Estimates from a network trained on simulations for possibly hypothetical materials (not first-principles results)

[ML-r2SCAN] FeGaGe2 in P4/nmm: formation enthalpy = 0.14 eV per atom
[ML-r²SCAN+rVV10 with HSE06 band edges] BaZrO3(100) with a NbC(100) overlayer, coincidence cell 2 (remark: this method failed a lab check): φBn = 1.09 eV
[an ML model of a dielectric-dependent hybrid+SOC] La0.5Bi0.5GaO3/Ba0.5Pb0.5TiO3 heterojunction grown on K0.5Ag0.5NbO3(001) (remark: this method failed a lab check): electron barrier from the first layer into the second layer = -1.29 eV
[ML-r2SCAN] lanthanum manganese rhodium silicide (LaMnRhSi2) in I-4m2: formation enthalpy = -0.87 eV per atom
[ML-r²SCAN+rVV10 with HSE06 band edges] Pm-3m ZrIr3(110) on I4/mmm Sr3Ti2O7(001) (remark: this method failed a lab check): φBn = 0.21 eV
[ML-r²SCAN with HSE06 band edges] calcium lead fluoride (Ca2PbF6) in Pnma, V_Pb center (remark: further charges may be stable): (0/-) CTL above the VBM = 1.45 eV
[ML-r2SCAN] Zr2Si/Ga2AsP(001) interface: interface energy = 0.09 J/m2
[ML-r2SCAN] Ho5Mg24 intermetallic in P2/m: bulk modulus B0 = 41.2 GPa
[ML-r2SCAN] NaBi(PO4)F in C2/m: bulk modulus B0 = 72 GPa
[ML-r2SCAN] La5Y5ZnAg8Pt in P-3m1: G = 18.8 GPa
[an ML model of a dielectric-dependent hybrid+SOC] LaGa0.25Y0.75O3/BaTi0.25Ge0.75O3 heterojunction grown on SrTiO3(001) (remark: this method failed a lab check): hole barrier from the first layer into the second layer = -0.02 eV
[ML-r²SCAN and HSE06] FeNaAs2O7 in P21/c: static dielectric constant κ = 9.1
[ML-r²SCAN+U] sodium nickel molybdenum oxide (Na2Ni2Mo3O12) in Pna21: mh* = 14.7 m_e
[ML-HSE06] MnCN2 in I-42d, N_i center (remark: further charges may be stable): (0/-) CTL above the VBM = 1.67 eV
[ML-r2SCAN] TiPd2Au2 intermetallic in P21/m: ωp = 3.27 eV
[ML-r2SCAN] strontium gallium oxide (SrGa2O4) in P21: average lattice thermal conductivity κL at 300 K without isotope scattering (Boltzmann transport equation, r2SCAN) = 2.03 W/m-K
[ML-r²SCAN+rVV10 with HSE06 band edges] SrGa2Te4(110) with a MoSi2(110) overlayer, coincidence cell 2 (remark: this method failed a lab check): φBn = 0.11 eV
[ML-r2SCAN] iron niobium oxide (FeNbO4) in C2/m: high-frequency dielectric constant = 5.30
[ML-r²SCAN+rVV10 with HSE06 band edges] Pm-3m AuZn(100) on R-3m CaGa2As2(11-20) (remark: this method failed a lab check): φBn = 0.86 eV
[ML-HSE06+SOC] InAlAs (62.5% In)/Zn0.4375Cd0.5625S0.4375Se0.5625 heterojunction grown on AlSb(001) (remark: this method failed a lab check): electron barrier from the first layer into the second layer = 0.03 eV
[ML-r2SCAN] Ta3Be/a-Al2O3 gate stack (remark: a learned potential made the glass): ideal work of separation with unrelaxed surfaces = 2.98 J/m2
[ML-r²SCAN+rVV10] Zr15Ni5CN3O8 in C2221: estimated bandgap energy = 0.00 eV
[ML-r2SCAN] Cs2Ho2BeGaAgTe7 in P-421m: bulk modulus B0 = 30.8 GPa
[ML-r²SCAN+rVV10 with HSE06 band edges] GaS(0001)/GdVO4(100) interface (remark: 4f levels left out): hole barrier from the film into the substrate = 2.41 eV
[ML-r²SCAN+rVV10] RuWO4N in Cc, (010) surface: γ_surf = 1.46 J/m2
[ML-r2SCAN] MnCo2Au intermetallic in P4/mmm: bulk modulus B0 = 159 GPa
[ML-HSE06] AgHfO(AsO4) in C2/c, O_Ag center (remark: further charges may be stable): (+/0) CTL above the VBM = 0.79 eV
[ML-r2SCAN] Eu/InGaP2(110) interface: interface energy = -2.73 J/m2
[ML-r2SCAN] amorphous SiO2–HfO2 dielectric stack incorporating a layer of V–Li–O with cation fractions of 75% V and 25% Li (remark: a learned potential made the glass; this method failed a lab check; the HfO2 is largely crystalline): ΔVth = -0.522 V
[ML-HSE06] barium niobium sulfide (BaNb6S8) in R-3: estimated bandgap energy = 0.00 eV
[ML-r²SCAN+rVV10] LaZn(110)/cubic ZrO2(111) interface (remark: this method failed a lab check): work of separation W_sep = 1.37 J/m2
[ML-r²SCAN and r²SCAN+rVV10] Ba5MgAs2P4S4 in R-3m: high-frequency dielectric constant = 6.12